To the reader: each result here is what a machine-learned model estimates the named functional would give, not a calculation or measurement. Some random noise has been added.

Note that the ML-predicted r²SCAN interfacial segregation energy (energy at the preferred interface site, taking the semiconductor interior as zero) for interstitial chlorine at the interface between VRh and Si(001) (remark: an idealized interface) is about -2.5 eV.
Next is one tellurium atom in place of a host Si atom sitting between the NiGe film and the SiGe(001) surface (remark: an idealized interface), where ML-predicted r²SCAN puts the segregation energy per dopant atom at -2.16 eV.
In ML-predicted r²SCAN, the bulk-to-interface segregation energy associated with the Sn_Si substitutional defect sitting between the NiGe (MnP type) film and the Si(001) surface (remark: an idealized interface) is about -0.8 eV.
Our ML-predicted r²SCAN estimate of the bulk-to-interface segregation energy for substitutional sulfur on the Si site in the interfacial region of a-Dy₀.₉Si₀.₁O₁.₅₅/SiGe(001) (remark: an idealized interface; a learned potential made the glass) is -1.29 eV.
If you need the interface segregation energy (lowest-energy interface site minus semiconductor bulk site) for the niobium interstitial at the Si(110) face beneath a layer of ZrSi (FeB type) (remark: an idealized interface), ML-predicted r²SCAN gives -2.3 eV.
The ML-predicted r²SCAN functional places the interfacial segregation energy for selenium on a host lattice site at the interface between ZrMo₂ and Si(110) (remark: an idealized interface) at about -2.47 eV.
The best-site segregation energy (interface minus semiconductor interior) obtained with ML-predicted r²SCAN for a single carbon interstitial at the interface that Ge(001) forms with WSi₂ (remark: an idealized interface) is about -2.49 eV.
As for YGa₆ (relaxed from COD 1523759) on Si(111) with the selenium-on-Si substitution at the interface (remark: an idealized interface), the bulk-to-interface transfer energy (dopant energy at the best interface site minus that in the semiconductor) with ML-predicted r²SCAN comes out at -2.2 eV.
